# Machine-learning estimates for materials that may not exist

Compound	Functional	Remark	Schottky barrier height for electrons [eV]
cubic YB6(110) contact to defect chalcopyrite ZnIn2Se4(100)	ML-r2SCAN+rVV10 with HSE06 band edges	this method failed a lab check	0.5
tetragonal Ti2N(210) contact to tetragonal Cu2ZnSiTe4(001)	ML-r2SCAN+rVV10 with HSE06 band edges	this method failed a lab check	0.5